Estimates from a network trained on simulations for known or invented materials (not calculations)

ML-r²SCAN predicts that a (101) slab of cesium potassium copper oxide CsKCu<sub>4</sub>O<sub>8</sub> [Amm2, No. 38] has an ionisation energy of 4.86 eV.